Estimates from a network trained on simulations for known or invented materials (not first-principles results):

the β-Al0.75In0.5Ga0.75O3/β-AlGaO3 interface (substrate: β-Ga2O3(010)) was studied in an ML model of a dielectric-dependent hybrid + SOC (remark: this method failed a lab check), where its electron barrier from the first layer into the second equals 1.1 eV.
Vac_Se^0 in Ag3CrPt4Se12Zr (P2/m, #10) (in the selenium-rich limit) was studied in ML-r²SCAN, where its formation energy equals 1.8 eV.
Within ML-HSE06, BaO6RaTcTh (Pmma, #51) is found to have a predicted band gap of 3.0 eV.
Within ML-HSE06, the (0001) face of ClV (P63/mmc, #194) (from the bulk band edges) is found to have an ionization energy of 5.6 eV.
Within ML-G0W0 with spin-orbit coupling, TaSi4N7 (I41/amd) is found to have a predicted band gap of 3.1 eV.
amorphous germanium-arsenic-selenium-sulfur (17 at.% Ge, 32 at.% As, 5 at.% Se and 46 at.% S) was studied in ML-r²SCAN+D3 (remark: a learned potential made the glass), where its predicted gap without tail states equals 1.9 eV.
CdBeS2 (Pna21) was studied in an ML model of an optimally tuned hybrid with spin-orbit coupling, where its predicted band gap equals 4.2 eV.
Within ML-r²SCAN+rVV10, amorphous Hf-Si-Lu-P-O (cation ratio Hf:Si:Lu:P = 40:34:19:7) (remark: a learned potential made the glass) is found to have a formation energy of -3.4 eV/atom.
Within ML-r²SCAN+rVV10, amorphous Ga-P-W-B-O (cation ratio Ga:P:W:B = 61:19:11:9) (remark: a learned potential made the glass) is found to have a Young's modulus of 61 GPa.
Within ML-r²SCAN+rVV10, the (010) face of SnTeZn (Cmcm, #63) is found to have a work function of 4.3 eV.
Within ML-r²SCAN+U, CrFe2O8Ti2 (Pc, #7) is found to have a formation energy of -2.5 eV per atom.
Cr2MoO6Si (P1, #1) was studied in ML-r²SCAN+U (remark: without LO-TO splitting), where its highest zone-center phonon equals 758 cm⁻¹.
Within ML-r²SCAN+rVV10, the (111) face of BeCHfK2O6 (P-1, #2) is found to have an ionization energy of 4.6 eV.
Within ML-r²SCAN, FeHgSn2 (Aea2, #41) is found to have a bulk modulus of 61 GPa.
Within ML-r²SCAN, amorphous SiO2/HfO2 with a mixed-oxide dipole layer (75% Th, 25% Ta) (remark: a learned potential made the glass; this method failed a lab check; the HfO2 is largely crystalline) is found to have a threshold shift of -0.33 V.
Within ML-r²SCAN, C3Ga3Hf4Nb2 (C2/c, #15) is found to have a plasma frequency of 3.1 eV.